Estimates for ideal, clean interfaces

estimated r2SCAN+rVV10 predicts that rhombohedral RbHoO2(0001) covered by hexagonal Mo2GaC(0001) (remark: this method failed a lab check: work of separation) has a work of separation of 0.4 J/m².
estimated r2SCAN+rVV10 predicts that Fm-3m CaO(100) on P3121 GeO2(01-11) has a work of separation of 1.3 J/m².
estimated r2SCAN+rVV10 predicts that I-42d ZnGeP2(100) on Pna21 ZnGeN2(010) has a work of separation of 2 J/m².
estimated r2SCAN+rVV10 gives cubic BaS(100) covered by cubic CaF2(111) a work of separation of 0.4 J/m².
estimated r2SCAN+rVV10 gives rhombohedral CaSnF6(11-20) covered by cubic YPt3(111) (remark: this method failed a lab check: work of separation) a work of separation of 1.3 J/m².
estimated r2SCAN+rVV10 gives P6/mmm MgB2(10-11) on P63/mmc Nb2GaC(0001) a work of separation of 4.2 J/m².
estimated r2SCAN+rVV10 gives orthorhombic TlI(001) covered by cubic Mo(111) (remark: this method failed a lab check: work of separation) a work of separation of 1.4 J/m².
estimated r2SCAN+rVV10 gives hexagonal Pd2Ge(10-10) covered by tetragonal In(001) a work of separation of 2.1 J/m².
estimated r2SCAN+rVV10 predicts that orthorhombic Ca2Ge(100) covered by hexagonal Ti3Al(10-10) (remark: this method failed a lab check: work of separation) has a work of separation of 1.9 J/m².
estimated r2SCAN+rVV10 predicts that P63/mmc Sm(0001) on P63mc ZnS(10-10) [4H polytype] (remark: this method failed a lab check: work of separation) has a work of separation of 2 J/m².
estimated r2SCAN+rVV10 predicts that rhombohedral Bi2Te2Se(0001) covered by hexagonal TlInS2(10-10) has a work of separation of 0.2 J/m².
estimated r2SCAN+rVV10 predicts that cubic Co2FeAl(100) covered by TaN(10-11) (P-6m2) has a work of separation of 4.3 J/m².